AgTaO3/SrSnO3 on SrTiO3(001) by an ML model of a dielectric-dependent hybrid + SOC (remark: this method failed a lab check) → conduction band offset of the second layer with respect to the first layer 0.2 eV
YCd2AsSe2 (space group P-3m1) by ML-r2SCAN+rVV10 → hole effective mass m_p* 0.4 m₀
film of HfGe2(010) on Cu2O(110) by ML-r2SCAN+rVV10 (remark: this method failed a lab check) → ideal work of separation 2.6 J/m^2
a-SiO2/a-HfO2 (oxide layer: 50% Sr + 50% Pa) by ML-DFT (r2SCAN) (remark: a learned potential made the glass; this method failed a lab check; the HfO2 is largely crystalline) → threshold voltage shift -0.55 V